These calculated values have been blurred a little, so none is exact.

Based on approximate HSE, the metastable trap depth Ec − Et (1-/2-) for C_O in monoclinic HfO₂ (P2₁/c, No. 14) is estimated at 2.9 eV.
The table lists the approximate r2SCAN+rVV10 interfacial work of separation for LaRu₂(100) [Fd-3m]/TiAl₃(001) [I4/mmm] as 3.75 J/m^2.
As for VP on a Ga₂AsSb(001) substrate (remark: this method failed its lab check), the Schottky barrier to the conduction band with approximate r2SCAN with HSE06 band edges comes out at about 0.38 eV.
The predicted valence band step from SrSnO₃ to PbZrO₃ for the interface of PbZrO₃ with SrSnO₃, coherently strained to (001)-oriented SrSnO₃, using approximate dielectric-dependent hybrid + SOC, is 1.50 eV.
In the approximate r2SCAN+rVV10 with HSE06 band edges description of MgB₇(001) [Imma] covered by SnS(100) [Pnma], the valence band step from MgB₇ to SnS is 0.74 eV.
We consider the N-on-As substitutional defect at the interface of In₀.₅Al₀.₅As on (001)-oriented In₀.₅Ga₀.₅As (impurity sheet density 1.44×10¹⁴ cm⁻²), for which the approximate HSE E_seg (relative to bulk In₀.₅Al₀.₅As) is -0.03 eV.
In the approximate r2SCAN with HSE06 band edges description of WSi₂ on a F-terminated diamond(100) substrate (remark: this method failed its lab check), the Schottky barrier to the conduction band is 1.9 eV.
The trap level Et − Ev (1-/2-) for the (Mg_Ga + v_P) complex in cubic GaP, according to approximate r²SCAN, is 1.7 eV.
